A fitted model's guesses for known or invented materials (not first-principles results)

Q: What does ML-DFT (r2SCAN) give for Sr2GeO4 [Cc] (remark: without LO-TO splitting)?
A: The highest-frequency Γ mode without LO–TO splitting is 795 cm^-1.

Task: estimate the ML-r²SCAN+rVV10 result for Sr2CaAl10Bi2As10 [C2/m, monoclinic] (remark: without LO-TO splitting).
Answer: highest-frequency Γ mode without LO–TO splitting 405 cm^-1

Q: What does ML-r²SCAN+U give for K6Co2O7 [P2_1/c, monoclinic] (remark: without LO-TO splitting)?
A: The highest-frequency Γ mode without LO–TO splitting is 732 cm^-1.

Task: estimate the ML-DFT (r2SCAN) result for Hf3In2SnO10 [Imm2, orthorhombic] (remark: without LO-TO splitting).
Answer: highest-frequency Γ mode without LO–TO splitting 755 cm^-1